Estimated by a model fitted to DFT

Task: estimate the estimated r2SCAN+rVV10 result for Pnma Rb$_{2}$ZnCl$_{4}$(001) with a R$\bar{3}$m Bi(01$\bar{1}$2) overlayer (remark: this method failed a lab check: work of separation).
Answer: work of separation per unit area 0.19 J/m^2

Q: What does estimated r2SCAN+rVV10 give for I4/mmm NbGa$_{3}$(001) with a P6$_{3}$/mmc Zr(10$\bar{1}$1) overlayer?
A: The work of separation per unit area is 3.46 J/m^2.

Task: estimate the estimated r2SCAN+rVV10 result for Pnma IrSi(011) on P6/mmm FeSn(10-10).
Answer: work of separation per unit area 2.59 J/m^2

Q: What does estimated r2SCAN+rVV10 give for C2/m Ni3Sn4(100) on R-3c NdAlO3(01-12) (remark: this method failed a lab check: work of separation)?
A: The work of separation per unit area is 1.45 J/m^2.

Task: estimate the estimated r2SCAN+rVV10 result for Pnma BiF$_{3}$(010) with a P2$_{1}$/c HfO$_{2}$(11$\bar{1}$) overlayer.
Answer: work of separation per unit area 1.38 J/m^2

Q: What does estimated r2SCAN+rVV10 give for Cmcm BaPd(010) on Fm-3m Au(110)?
A: The work of separation per unit area is 1.93 J/m^2.

Task: estimate the estimated r2SCAN+rVV10 result for P$\bar{3}$m1 Ba$_{5}$Nb$_{4}$O$_{15}$(0001) with a P$\bar{3}$m1 TiTe$_{2}$(0001) overlayer (remark: this method failed a lab check: work of separation).
Answer: work of separation per unit area 0.34 J/m^2

Q: What does estimated r2SCAN+rVV10 give for orthorhombic Sr3GeO (100) deposited on cubic Tl2PtCl6 (110)?
A: The work of separation per unit area is 1.98 J/m^2.

Task: estimate the estimated r2SCAN+rVV10 result for C2/m Hf$_{2}$Te(100) with a Pa$\bar{3}$ PdAs$_{2}$(110) overlayer.
Answer: work of separation per unit area 1.65 J/m^2

Q: What does estimated r2SCAN+rVV10 give for P-4m2 HgCdTe2(001) [zincblende (100)] on Fm-3m RbF(100)?
A: The work of separation per unit area is 0.24 J/m^2.

Task: estimate the estimated r2SCAN+rVV10 result for AgMg(110) in contact with ZrO$_{2}$(110) (polar orthorhombic hafnia type) (remark: this method failed a lab check: a work of adhesion's change between two substrates).
Answer: interface separation energy 1.28 J/m^2

Q: What does estimated r2SCAN+rVV10 give for P6$_{3}$22 Ni$_{3}$N(0001) with a P6$_{3}$/mcm Zr$_{5}$Al$_{3}$C(10$\bar{1}$1) overlayer?
A: The work of separation per unit area is 4.13 J/m^2.

Task: estimate the estimated r2SCAN+rVV10 result for Fm$\bar{3}$m Ca(100) with a Fm$\bar{3}$m PtIn$_{2}$(111) overlayer.
Answer: work of separation per unit area 1.86 J/m^2

Q: What does estimated r2SCAN+rVV10 give for R3c Ag$_{3}$AsS$_{3}$(11$\bar{2}$0) with a P4/mmm CoPt(101) overlayer (remark: this method failed a lab check: work of separation)?
A: The work of separation per unit area is 1.72 J/m^2.

Q: What does estimated r2SCAN+rVV10 give for P6$_{3}$/mmc Tm(0001) with a P4$_{2}$/n Hf$_{3}$Ge(110) overlayer?
A: The work of separation per unit area is 3.06 J/m^2.

Q: What does estimated r2SCAN+rVV10 give for P6$_{3}$/mmc Mg(0001) with a Fm$\bar{3}$m Ac(111) overlayer?
A: The work of separation per unit area is 1.43 J/m^2.

Q: What does estimated r2SCAN+rVV10 give for Fd-3m MgCu2(100) on Fm-3m Pt(111)?
A: The work of separation per unit area is 3.89 J/m^2.

Task: estimate the estimated r2SCAN+rVV10 result for Fm$\bar{3}$m NiSi$_{2}$(110) with a Pm$\bar{3}$m ScPd$_{3}$(111) overlayer.
Answer: work of separation per unit area 3.23 J/m^2

Q: What does estimated r2SCAN+rVV10 give for I4/mmm TiGa$_{3}$(101) with an Im$\bar{3}$m Cr(100) overlayer?
A: The work of separation per unit area is 2.95 J/m^2.

Task: estimate the estimated r2SCAN+rVV10 result for I$\bar{4}$2d CuAlSe$_{2}$(110) with a Pnnm PtGe$_{2}$(010) overlayer (remark: this method failed a lab check: work of separation).
Answer: work of separation per unit area 1.05 J/m^2

Task: estimate the estimated r2SCAN+rVV10 result for I4/mcm Ni$_{2}$B(110) with a P4/nmm PaAs$_{2}$(001) overlayer.
Answer: work of separation per unit area 3.06 J/m^2

Q: What does estimated r2SCAN+rVV10 give for F$\bar{4}$3m CdS(110) with a Pnma Sr$_{3}$GeO(100) overlayer?
A: The work of separation per unit area is 1.62 J/m^2.

Q: What does estimated r2SCAN+rVV10 give for P$\bar{6}$m2 InSe(0001) with a Pm$\bar{3}$m LaPb$_{3}$(100) overlayer (remark: this method failed a lab check: work of separation)?
A: The work of separation per unit area is 0.7 J/m^2.

Task: estimate the estimated r2SCAN+rVV10 result for P$\bar{3}$m1 CaMg$_{2}$Sb$_{2}$(10$\bar{1}$1) with a P6$_{3}$/mmc Nb$_{4}$AlC$_{3}$(0001) overlayer (remark: this method failed a lab check: work of separation).
Answer: work of separation per unit area 1.82 J/m^2